As (0001)/single-layer GeS
functional: ML-r2SCAN+rVV10 with HSE06 band edges
remark: this method failed a lab check
n-type Schottky barrier height: 1.28 eV